# Learned estimates of DFT results for materials that may not exist (not simulated directly)

the junction between LaSc0.75Y0.25O3 and YLuO3, pseudomorphic on LaScO3(001) was studied in an ML model of a dielectric-dependent hybrid with spin–orbit coupling (remark: this method failed a lab check), where its valence band offset ΔEv (positive if lower in YLuO3) equals -0.36 eV. the junction between Ba0.5Sr0.5Sn0.25Ge0.75O3 and KNbO3, pseudomorphic on PbHf0.25Sn0.75O3(001) was studied in an ML model of a dielectric-dependent hybrid with spin–orbit coupling (remark: this method failed a lab check), where its valence band offset ΔEv (positive if lower in KNbO3) equals 0.05 eV. NaTaO3/Ba0.5Pb0.5TiO3 on SrTiO3(001) was studied in an ML model of a dielectric-dependent hybrid with spin–orbit coupling (remark: this method failed a lab check), where its valence band offset ΔEv (positive if lower in Ba0.5Pb0.5TiO3) equals -1.36 eV. Within an ML model of a dielectric-dependent hybrid with spin–orbit coupling, the junction between LaGaO3 and La0.5Bi0.5Al0.25Sc0.75O3, pseudomorphic on NdGaO3(001) (remark: this method failed a lab check) is found to have a valence band offset ΔEv (positive if lower in La0.5Bi0.5Al0.25Sc0.75O3) of -1.02 eV. the junction between Ba0.5Pb0.5ZrO3 and LaAl0.25Sc0.75O3, pseudomorphic on KTa0.5Sb0.5O3(001) was studied in an ML model of a dielectric-dependent hybrid with spin–orbit coupling (remark: this method failed a lab check), where its valence band offset ΔEv (positive if lower in LaAl0.25Sc0.75O3) equals 0.63 eV. Within an ML model of a dielectric-dependent hybrid with spin–orbit coupling, the junction between LaScO3 and CaSnO3, pseudomorphic on PbTiO3(001) (remark: this method failed a lab check) is found to have a valence band offset ΔEv (positive if lower in CaSnO3) of 0.87 eV. β-Al0.75In0.5Ga0.75O3/β-Al0.75Ga1.25O3 on β-In0.25Ga1.75O3(010) was studied in an ML model of a dielectric-dependent hybrid with spin–orbit coupling (remark: this method failed a lab check), where its valence band offset ΔEv (positive if lower in β-Al0.75Ga1.25O3) equals -0.02 eV. Within an ML model of a dielectric-dependent hybrid with spin–orbit coupling, the junction between SrSn0.75Ge0.25O3 and SrSnO3, pseudomorphic on BaTiO3(001) (remark: this method failed a lab check) is found to have a valence band offset ΔEv (positive if lower in SrSnO3) of 0.23 eV. the junction between SrZrO3 and PbZr0.5Sn0.5O3, pseudomorphic on CaZrO3(001) was studied in an ML model of a dielectric-dependent hybrid with spin–orbit coupling (remark: this method failed a lab check), where its valence band offset ΔEv (positive if lower in PbZr0.5Sn0.5O3) equals -1.09 eV. KTa0.75Nb0.25O3/BiLuO3 on SrTiO3(001) was studied in an ML model of a dielectric-dependent hybrid with spin–orbit coupling (remark: this method failed a lab check), where its valence band offset ΔEv (positive if lower in BiLuO3) equals -1.29 eV. the junction between AgNbO3 and Ba0.5Pb0.5SnO3, pseudomorphic on SrTiO3(001) was studied in an ML model of a dielectric-dependent hybrid with spin–orbit coupling (remark: this method failed a lab check), where its valence band offset ΔEv (positive if lower in Ba0.5Pb0.5SnO3) equals 0.63 eV. Within an ML model of a dielectric-dependent hybrid with spin–orbit coupling, the junction between Sr0.5Ca0.5TiO3 and LaGaO3, pseudomorphic on La0.5Y0.5AlO3(001) (remark: this method failed a lab check) is found to have a valence band offset ΔEv (positive if lower in LaGaO3) of 0.27 eV. Within an ML model of a dielectric-dependent hybrid with spin–orbit coupling, LaAl0.25Sc0.75O3/SrHfO3 on LaAl0.25Sc0.75O3(001) (remark: this method failed a lab check) is found to have a valence band offset ΔEv (positive if lower in SrHfO3) of 0.56 eV. the junction between β-Al0.25In0.5Ga1.25O3 and β-In0.5Ga1.5O3, pseudomorphic on β-Ga2O3(010) was studied in an ML model of a dielectric-dependent hybrid with spin–orbit coupling (remark: this method failed a lab check), where its valence band offset ΔEv (positive if lower in β-In0.5Ga1.5O3) equals 0.10 eV. NaSbO3/Y0.5Bi0.5GaO3 on SrPbO3(001) was studied in an ML model of a dielectric-dependent hybrid with spin–orbit coupling (remark: this method failed a lab check), where its valence band offset ΔEv (positive if lower in Y0.5Bi0.5GaO3) equals -1.40 eV. Within an ML model of a dielectric-dependent hybrid with spin–orbit coupling, BaSnO3/Y0.5Bi0.5ScO3 on NdGaO3(001) (remark: this method failed a lab check) is found to have a valence band offset ΔEv (positive if lower in Y0.5Bi0.5ScO3) of -1.82 eV. Within an ML model of a dielectric-dependent hybrid with spin–orbit coupling, the junction between LaGa0.75Sc0.25O3 and KTa0.25Sb0.75O3, pseudomorphic on K0.5Ag0.5TaO3(001) (remark: this method failed a lab check) is found to have a valence band offset ΔEv (positive if lower in KTa0.25Sb0.75O3) of 0.51 eV. Within an ML model of a dielectric-dependent hybrid with spin–orbit coupling, the junction between Ba0.5Sr0.5HfO3 and SrSnO3, pseudomorphic on La0.5Y0.5ScO3(001) (remark: this method failed a lab check) is found to have a valence band offset ΔEv (positive if lower in SrSnO3) of 0.22 eV. SrHfO3/K0.5Na0.5TaO3 on BiScO3(001) was studied in an ML model of a dielectric-dependent hybrid with spin–orbit coupling (remark: this method failed a lab check), where its valence band offset ΔEv (positive if lower in K0.5Na0.5TaO3) equals -0.37 eV. Within an ML model of a dielectric-dependent hybrid with spin–orbit coupling, the junction between SrZrO3 and La0.5Y0.5LuO3, pseudomorphic on PbZr0.25Sn0.75O3(001) (remark: this method failed a lab check) is found to have a valence band offset ΔEv (positive if lower in La0.5Y0.5LuO3) of -0.97 eV. YScO3/SrHfO3 on SrTiO3(001) was studied in an ML model of a dielectric-dependent hybrid with spin–orbit coupling (remark: this method failed a lab check), where its valence band offset ΔEv (positive if lower in SrHfO3) equals 0.52 eV. Within an ML model of a dielectric-dependent hybrid with spin–orbit coupling, the junction between β-Al0.5In0.5GaO3 and β-AlGaO3, pseudomorphic on β-Al0.5Ga1.5O3(001) (remark: this method failed a lab check) is found to have a valence band offset ΔEv (positive if lower in β-AlGaO3) of 0.42 eV. Ba0.5Pb0.5TiO3/Ba0.5Sr0.5Hf0.25Ti0.75O3 on KTaO3(001) was studied in an ML model of a dielectric-dependent hybrid with spin–orbit coupling (remark: this method failed a lab check), where its valence band offset ΔEv (positive if lower in Ba0.5Sr0.5Hf0.25Ti0.75O3) equals 0.81 eV. the junction between LaScO3 and BaGeO3, pseudomorphic on KNb0.5Sb0.5O3(001) was studied in an ML model of a dielectric-dependent hybrid with spin–orbit coupling (remark: this method failed a lab check), where its valence band offset ΔEv (positive if lower in BaGeO3) equals 0.01 eV. the junction between YScO3 and Sr0.5Pb0.5SnO3, pseudomorphic on BaSnO3(001) was studied in an ML model of a dielectric-dependent hybrid with spin–orbit coupling (remark: this method failed a lab check), where its valence band offset ΔEv (positive if lower in Sr0.5Pb0.5SnO3) equals -0.24 eV. the junction between NaTaO3 and BaHf0.5Sn0.5O3, pseudomorphic on K0.5Ag0.5TaO3(001) was studied in an ML model of a dielectric-dependent hybrid with spin–orbit coupling (remark: this method failed a lab check), where its valence band offset ΔEv (positive if lower in BaHf0.5Sn0.5O3) equals 0.29 eV. Within an ML model of a dielectric-dependent hybrid with spin–orbit coupling, the junction between SrSnO3 and BiSc0.25Lu0.75O3, pseudomorphic on LaInO3(001) (remark: this method failed a lab check) is found to have a valence band offset ΔEv (positive if lower in BiSc0.25Lu0.75O3) of -1.43 eV. β-Al0.25In0.5Ga1.25O3/β-Ga2O3 on β-Al0.5In0.5GaO3(010) was studied in an ML model of a dielectric-dependent hybrid with spin–orbit coupling (remark: this method failed a lab check), where its valence band offset ΔEv (positive if lower in β-Ga2O3) equals 0.07 eV. the junction between SrSnO3 and K0.5Na0.5TaO3, pseudomorphic on Ca0.5Pb0.5HfO3(001) was studied in an ML model of a dielectric-dependent hybrid with spin–orbit coupling (remark: this method failed a lab check), where its valence band offset ΔEv (positive if lower in K0.5Na0.5TaO3) equals -0.55 eV. Within an ML model of a dielectric-dependent hybrid with spin–orbit coupling, NaTa0.25Sb0.75O3/SrGeO3 on NdGaO3(001) (remark: this method failed a lab check) is found to have a valence band offset ΔEv (positive if lower in SrGeO3) of -0.89 eV. the junction between Sr0.5Ca0.5ZrO3 and BaTiO3, pseudomorphic on K0.5Ag0.5Ta0.75Sb0.25O3(001) was studied in an ML model of a dielectric-dependent hybrid with spin–orbit coupling (remark: this method failed a lab check), where its valence band offset ΔEv (positive if lower in BaTiO3) equals -0.84 eV. Within an ML model of a dielectric-dependent hybrid with spin–orbit coupling, LaAl0.5Ga0.5O3/AgTa0.25Sb0.75O3 on CaZr0.75Ti0.25O3(001) (remark: this method failed a lab check) is found to have a valence band offset ΔEv (positive if lower in AgTa0.25Sb0.75O3) of -0.52 eV.